Estimates from a network trained on simulations for materials that may not exist (not first-principles results):

With ML-r2SCAN, we obtain for Hf4GaCoC2 in P-6m2 (remark: probably metallic, and in good metals electrons carry most of the heat) a minimum lattice thermal conductivity of 1.0 W/(m K).
Calculations on Ti2Sb2Te in P63/mmc with ML-r2SCAN (remark: probably metallic, and in good metals electrons carry most of the heat) yield a minimum lattice thermal conductivity of 0.60 W/(m K).
Calculations on Ge₄Te₃S in P4̄, no. 81 with ML-r²SCAN+rVV10 yield a minimum lattice thermal conductivity of 0.42 W/(m K).
With ML-r2SCAN, we obtain for SrNi₃Mo₃ in P3̄m1, no. 164 (remark: probably metallic, and in good metals electrons carry most of the heat) a minimum lattice thermal conductivity of 0.8 W/(m K).
With ML-r²SCAN+rVV10, we obtain for SrAgAuSnSe₄ in C2, no. 5 a minimum lattice thermal conductivity of 0.34 W/(m K).
Calculations on C₇H₆AgCl₃N₂O₂ in P1̄, no. 2 with ML-r²SCAN+rVV10 yield a minimum lattice thermal conductivity of 0.71 W/(m K).
With ML-r2SCAN, we obtain for Ba₄Mo₃O₁₀ in I4/mmm, no. 139 (remark: probably metallic, and in good metals electrons carry most of the heat) a minimum lattice thermal conductivity of 1.2 W/(m K).
With ML-r²SCAN+U, we obtain for Ga₂VO₆ in P4₂/mnm, no. 136 (remark: probably metallic, and in good metals electrons carry most of the heat) a minimum lattice thermal conductivity of 1.9 W/(m K).